# A fitted model's guesses for known or invented materials (not simulated directly)

Calculations on Y2PtGa intermetallic (#123) with ML-r²SCAN yield a plasma energy ħω_p of 4.58 eV.

Calculations on ScPtZn (Cmcm) with ML-r²SCAN+rVV10 yield a plasma energy ħω_p of 4.96 eV.

Calculations on ThMn2Co3 (P6/mmm) with ML-r²SCAN yield a plasma energy ħω_p of 3.73 eV.

With ML-r²SCAN, we obtain for LaMg2AuIn intermetallic (#107) a plasma energy ħω_p of 4.82 eV.

With ML-r²SCAN, we obtain for MgPdPtIn intermetallic (#216) a plasma energy ħω_p of 7.65 eV.

Calculations on Ru3IrTe8 (ruthenium iridium telluride) (#148) with ML-r²SCAN yield a plasma energy ħω_p of 2.22 eV.

Calculations on Ta3NbRh (C2/m) with ML-r²SCAN yield a plasma energy ħω_p of 4.25 eV.

With ML-r²SCAN, we obtain for Pd14PtTe (Amm2) a plasma energy ħω_p of 3.16 eV.

With ML-r²SCAN, we obtain for Cr3Ga13Ni22Rh2 intermetallic (#164) a plasma energy ħω_p of 2.25 eV.

With ML-r²SCAN, we obtain for MgInGa3 intermetallic (#14) a plasma energy ħω_p of 4.82 eV.

With ML-r²SCAN, we obtain for Ti4TaRe intermetallic (#216) a plasma energy ħω_p of 2.31 eV.

With ML-r²SCAN+rVV10, from the Fermi surface, we obtain for HgBS (P-3m1) a mean plasma frequency of 3.20 eV.